# Estimates from a network trained on simulations (not first-principles results)

According to ML-r2SCAN+rVV10, Rb2TiBeFeSe5 in Cmcm has a compression modulus of 32.6 GPa.
At the ML-r2SCAN level, Sc2W3O12 in C2/c shows a compression modulus of 82 GPa.
At the ML-PBEsol level, Ca<sub>3</sub>Y<sub>3</sub>Rh<sub>2</sub> in Pnma shows a compression modulus of 40.2 GPa.
According to ML-r2SCAN, Y2CoZrAl4 in Fm-3m has a compression modulus of 92 GPa.